Please note that all values here are machine-learned estimates of the indicated method's results, not actual calculations or measurements. Some random noise has been added.

For the neutral binding energy (referenced to the two isolated neutral defects, positive if pairing is favoured) of the 1NN complex of interstitial Nb with Sn substituting for Y in bixbyite Y2O3, ML-predicted HSE06 yields 2.1 eV.
In this work, the total binding energy (fully separated minus clustered, neutral charge states throughout) for a vacancy decorated with one Te and two Mg on adjacent substitutional sites in silicon at the ML-predicted HSE06 level is 7.1 eV.
System: a vacancy decorated with one Sb and three Be on adjacent substitutional sites in germanium; functional: ML-predicted HSE06; vacancy-dopant cluster binding energy (amount by which the neutral cluster lies below all its isolated neutral parts): 3.9 eV.
We consider W on a host lattice site in the first coordination shell of the Ti-on-Ge substitution in Ge (remark: all defects neutral), for which the ML-predicted HSE06 defect-defect binding energy is 0.9 eV.
Question: For a dopant-vacancy complex of composition Al2AsV in germanium, what is the total binding energy (fully separated minus clustered, neutral charge states throughout) in ML-predicted HSE06? Answer: 2.6 eV.
As for a single C3V defect in Si (Fd-3m) after capturing the S interstitial (remark: all defects neutral), the stepwise interstitial binding energy with ML-predicted HSE06 comes out at 3.99 eV.
For the In(101)/RuB2(210) (ruthenium diboride structure) interface with 6.8 atoms/nm² of S (remark: not checked against measurements), the relaxed separation energy per unit area expected from ML-predicted r2SCAN is 0.3 J/m².
If you need the energy of segregation (dopant at the optimal interface site minus dopant in the semiconductor) for interstitial Co at the plane of contact between amorphous Y0.8Al0.2O1.5 and Si(001) (remark: an idealized interface; a learned potential made the glass), ML-predicted r2SCAN gives -0.03 eV.
The ML-predicted r2SCAN value of the minimum segregation energy (interface minus semiconductor interior, at the most favourable site) for the Na_i defect at the interface of VSi2 on Si(110) (remark: an idealized interface) is -2.0 eV.
